{"formula": "monoclinic NiPtBi₄", "sg": "P2/m", "xc": "ML-r2SCAN+rVV10", "reflectivity (650 nm) [%]": 66.4}